Crystal, Space group, Theory, Remark, Result
tetragonal BaTe2(112)/monoclinic Lu2SiO5(11-1) junction, -, ML-r2SCAN+rVV10, this method failed a lab check, work of separation W_sep 1.03 J/m²
Ba3Sb3Y, No. 64, ML-r2SCAN+rVV10, without LO-TO splitting, highest phonon wavenumber at q = 0 (without LO–TO splitting) 176 cm^-1
Ba4PtSb, P4/mmm, ML-r2SCAN meta-GGA, -, unscreened plasma frequency 2.16 eV
CaGe2Pd4, No. 136, ML-DFT (PBEsol), -, B0 136 GPa